Rough figures, taken from calculations and perturbed at random.

For reference, the approximate HSE06 highest saddle-point energy for solute jumps for V(Al)-mediated Y(Al) diffusion in AlN (triply negative) is 0.46 eV.
In the case of tantalum containing dissolved cobalt at 750 kelvin, the free energy of grain boundary segregation from approximate r2SCAN is -1.06 eV.
Approximate dielectric-dependent hybrid + spin-orbit coupling puts the VBO (β-Al₁.₂₅In₀.₅Ga₀.₂₅O₃ − β-AlIn₀.₂₅Ga₀.₇₅O₃) for the junction between β-Al₁.₂₅In₀.₅Ga₀.₂₅O₃ and β-AlIn₀.₂₅Ga₀.₇₅O₃, (2̄01) orientation, at the in-plane lattice constant of β-Ga₂O₃ (remark: this method failed a lab check: barrier for holes) at about 0.03 eV.
For SnF₃(110) on top of Lu₂O₃(110), the work of separation per unit area expected from approximate r2SCAN+rVV10 is 1.0 J m-2.
We consider AgCl(110) contacted by Y₄C₅(100) (remark: this method failed a lab check: a barrier's change between two metals on one substrate), for which the approximate r2SCAN+rVV10 with HSE06 band edges hole barrier height is 1.87 eV.
Approximate r2SCAN | substitutional Be on Ge or Si sites at the Ge/Si(001) interface (0.84×10¹⁴ per cm²) | segregation energy from bulk Si | about -1.13 eV
Our approximate HSE06 estimate of the transition level ε(+/0) measured from the VBM for the Zn–H complex (Zn(Al)–Hᵢ) in α-Al₂O₃ is about 0.67 eV.
Our approximate r2SCAN estimate of the metastable transition level ε(-/2-) measured from the VBM for B on Si's site next to P on Si's site in HfSiO4 (I41/amd) is about 4.4 eV.
Q: What is the approximate r2SCAN+rVV10 with HSE06 band edges CBO (Cs₂ZrCl₆ − Sr₄P₂O) for Fm-3m Cs2ZrCl6(100) on I4/mmm Sr4P2O(001)? A: about -0.6 eV.
If you need the binding energy Eb (positive = bound) for neutral defects for the Te–vacancy complex (Te(Sb)–V(Sb)) in GaSb (remark: Te_Sb–v_Sb(0) can rearrange into a lower defect; the host may rearrange around Te_Sb–v_Sb(0); Te_Sb–v_Sb can rearrange into a lower defect; v_Sb can rearrange into a lower defect), approximate HSE06 gives about 1.02 eV.
Checked the approximate HSE06 migration energy for two-dimensional diffusion in the (0 0 1) plane for K interstitial migration in bulk 2H-WSe₂ (P6₃/mmc, singly positive) (remark: r2SCAN's barrier changed by -0.31 eV from the smaller supercell to the larger, so it may not be converged in the cell's size) and got 1.14 eV.
The table lists the approximate PBE0 transition level ε(+/0) measured from the VBM for the Ca–Lu complex (Ca(Hf)–Lu(Hf)) in baddeleyite-type HfO₂ (remark: the host may rearrange around Ca_Hf–Lu_Hf(+1); the host may rearrange around Ca_Hf–Lu_Hf(0)) as 1.13 eV.
Density functional theory with approximate HSE06 puts the transition level ε(0/-) measured down from the CBM for the Ga–vacancy complex (Ga(As)–V(As)) in GaAs (remark: Ga_As–v_As can rearrange into a lower defect) at about 1.07 eV.
Within approximate r2SCAN with HSE06 band edges, the electron barrier height for SiGe(001) with a LaSe overlayer (remark: this method failed its lab check) comes to 1.5 eV.
In approximate HSE06, the binding energy Eb (positive = bound) for neutral defects associated with the Ga–Li complex (Ga(Zn)–Li(Zn)) in ZnO (remark: a level of Li_Zn(0) may be missing; Li_Zn probably holds its hole too weakly here) is 3.06 eV.
For the binding energy Eb (positive = bound) for (Mg(Sc)-Si(Sc))²⁺ formed from Mg(Sc)⁺ + Si(Sc)⁺ for Mg on Sc's site next to Si on Sc's site in cubic Sc2O3 (Ia-3) (remark: the host may rearrange around Mg_Sc(+1)), the approximate PBE0 value is 1.11 eV.
If approximate r2SCAN (Ansatz, on VASP's structure) is used for the antimony dopant replacing silicon at site 1 of plane 1, next to 1 Ti, 2 Ge and 2 Si atoms, at the interface between Si₀.₅Ge₀.₅ and amorphous Ti₀.₅₀(Si,Ge)0.50 (sample 9), the resulting segregation energy with respect to a bulk site is about -0.29 eV.
System: the Cl–H complex (Cl(Se)–Hᵢ) in 2H-WSe₂ (P6₃/mmc); functional: approximate HSE06; donor ionization energy (+/0): about 1.33 eV.
